Estimated by a model fitted to DFT

θ-Al2O3 [C2/m], Mo on Al's site next to Ti on Al's site by surrogate DFT-HSE06 (remark: shallow levels aren't counted) => (3+/4+) CTL above the VBM 0.41 eV
bixbyite In2O3 [Ia-3], Al on In's site next to Mo on In's site by ML-DFT-HSE06 (remark: shallow levels aren't counted) => (2+/3+) CTL below the CBM 0.91 eV